At the ML-HSE level, Se on Ge's site in In2GeSe in I-42d (remark: further charges may be stable) shows a (0/+1) charge transition level above the VBM of 0.51 eV.

At the ML-r²SCAN with HSE06 band edges level, a Dy-for-Ge substitution in Ge(SO3)2 in P21/c (remark: further charges may be stable; 4f levels left out) shows a (0/+1) charge transition level above the VBM of 1.43 eV.